Calculated results with some random noise added

According to approximate HSE06, a Lu–Sc defect pair (Lu(Hf)–Sc(Hf)) in monoclinic hafnium oxide in P2₁/c has a binding energy (positive if they attract) (Lu_Hf(0) + Sc_Hf(0) → Lu_Hf–Sc_Hf(0)) of 0.85 eV.
According to approximate HSE06, a Li–P defect pair (Li(Ga)–P(N)) in wurtzite gallium nitride in P6₃mc (remark: Li_Ga–P_N can rearrange into a lower defect) has a binding energy (positive if they attract) (between neutral defects) of 1.33 eV.
According to approximate HSE06, a Sr–Ti defect pair (Sr(Hf)–Ti(Hf)) in ordered Hf₀.₅Zr₀.₅O₂ in Pc (ordered alloy structure) has a binding energy (positive if they attract) (Fermi level at the conduction band's bottom) of -0.23 eV.
According to approximate HSE06, a C–Mg defect pair (C(Al)–Mg(Al)) in sapphire (alumina) has a transition level below conduction band (-1/-2) of 2.8 eV.